These calculated values have been blurred a little, so none is exact

A vacancy of Al next to a vacancy of O in alpha-Al2O3 was studied in approximate HSE06 (remark: the host may rearrange around v_Al–v_O(+2)), where its energy of the +2/+1 transition below the conduction band bottom equals 7.95 eV.